These notes report only estimates from a machine-learned model of what the named methods would give, not calculations or measurements. Some random noise has been added.

With exchange and correlation described by estimated HSE06 hybrid DFT, the E_bind (isolated defects minus complex) for neutral defects for a substitutional nitrogen impurity at the silicon site paired with a substitutional platinum impurity at the silicon site (N(Si)–Pt(Si)) in zinc-blende SiGe (an ordered alloy) is 1.2 eV.
We consider an interstitial chromium atom adjacent to an interstitial vanadium atom in diamond cubic Si (Fd-3m), for which the estimated HSE06 hybrid DFT pair binding energy (energy released on pairing) for neutral defects is 1.4 eV.
For the binding energy (positive if they attract) (between neutral defects) of Ti on Ge's site next to interstitial Ti in diamond-cubic Ge (Fd-3m), estimated HSE06 hybrid DFT yields 1.58 eV.
The binding energy (positive if they attract) (between neutral defects) for Si on Ge's site next to interstitial O in diamond-cubic Ge (Fd-3m), according to estimated HSE06 hybrid DFT, is 0.9 eV.
According to estimated HSE06 hybrid DFT, the Eb (isolated defects minus complex) for neutral defects for Na at an interstitial site paired with F at an interstitial site in diamond cubic Si equals 0.6 eV.
Q: What is the estimated HSE06 hybrid DFT overall cluster binding energy (all species neutral, positive when more stable than the fully separated parts) for the In3SiV cluster in diamond-cubic Ge? A: 3.1 eV.
What does estimated HSE06 hybrid DFT give for the association energy for neutral defects (isolated defects minus complex) of a nearest-neighbor N_Si–Feᵢ pair in zinc-blende Si₀.₅Ge₀.₅ (F4̄3m, ordered alloy)? about 1.78 eV.
For the Li–F complex (Li_{i}–F_{Ge}) in zinc blende SiGe (F-43m, ordered alloy), the estimated HSE06 hybrid DFT E_bind for neutral pair from neutral constituents (energy cost of separating the pair) is 1.5 eV.
The total neutral-cluster binding energy obtained with estimated HSE06 hybrid DFT for a monovacancy with one C and one As substituted in its first shell in diamond cubic Si (Fd-3m) is 2.4 eV.
The entry for the Ta-P pair (Ta_Ge–P_Ge) in zinc-blende Si₀.₅Ge₀.₅ (compositionally ordered alloy) records the estimated HSE06 hybrid DFT binding energy for neutral defects (energy cost of separating the pair) as 1.05 eV.
For the binding energy (positive if they attract) (between neutral defects) of Ge on Si's site next to interstitial Na in diamond cubic Si (Fd-3m), estimated HSE06 hybrid DFT yields 0.05 eV.
The estimated HSE06 hybrid DFT number for the binding energy (positive if they attract) (between neutral defects) of a vacancy of Si next to interstitial Ru in diamond cubic Si (Fd-3m) is 3.8 eV.
Our estimated HSE06 hybrid DFT estimate of the binding energy (positive if they attract) (between neutral defects) for a Cu–Bi defect pair (Cu_i–Bi_Si) in Si-I is -0.1 eV.
